triclinic AlMoO$_7$V (P-1) was studied in ML-r²SCAN, where its Poisson's ratio ν equals 0.28.
orthorhombic CaHf$_4$La$_2$Ru$_4$ (Cmcm) was studied in ML-r²SCAN, where its Poisson's ratio ν equals 0.32.
Within ML-r²SCAN, ZnMg3Ni8 (R3m) is found to have a Poisson's ratio ν of 0.30.
Within ML-r²SCAN, BAlO3 (Cmcm) is found to have a Poisson's ratio ν of 0.25.
Within ML-r²SCAN, orthorhombic AlSc$_3$Zn$_3$ (Imm2) is found to have a Poisson's ratio ν of 0.23.
orthorhombic SiSrTi$_2$ (Cmcm) was studied in ML-r²SCAN, where its Poisson's ratio ν equals 0.24.
orthorhombic Al$_4$Ca$_8$In$_2$PtSn$_2$ (Pmma) was studied in ML-r²SCAN, where its Poisson's ratio ν equals 0.22.
Within ML-r²SCAN, monoclinic Cu$_4$In$_2$Zr$_3$ (C2/m) is found to have a Poisson's ratio ν of 0.30.
orthorhombic Ge$_5$Ti$_6$ (Ibam) was studied in ML-r²SCAN, where its Poisson's ratio ν equals 0.23.
Within ML-r²SCAN, GaKP2S7 (C2, #5) is found to have a Poisson's ratio ν of 0.28.
Within ML-r²SCAN+U, tetragonal Cd$_2$H$_2$O$_{11}$V$_4$ (P-42m) is found to have a Poisson's ratio ν of 0.34.
tetragonal Ni$_8$TeZn$_6$ (P4/mmm) was studied in ML-r²SCAN, where its Poisson's ratio ν equals 0.35.
tetragonal Ni$_2$SnW (P4/mmm) was studied in ML-r²SCAN, where its Poisson's ratio ν equals 0.33.
Within ML-r²SCAN, rhombohedral B$_6$CaNi$_{12}$ (R-3m) is found to have a Poisson's ratio ν of 0.28.
Within ML-r²SCAN, Cu2MoCo3 (P63/mmc) is found to have a Poisson's ratio ν of 0.33.
hexagonal Co$_2$O$_8$P$_3$ (P6$_3$mc) was studied in ML-r²SCAN+U, where its Poisson's ratio ν equals 0.31.